Machine-learning estimates, not calculations

ML-predicted HSE predicts that Mg on Zr's site next to interstitial Co in monoclinic ZrO2 (space group P21/c) has a binding energy (positive if they attract) (Mg_Zr(-2) + Co_i(0) → Mg_Zr–Co_i(-2)) of 0.63 eV. estimated HSE predicts that the Y<sub>Si</sub>–Ca<sub>Si</sub> pair in alpha-quartz SiO<sub>2</sub> has a binding energy (positive if they attract) (Ca_Si(0) + Y_Si(0) → Ca_Si–Y_Si(0)) of 2.36 eV.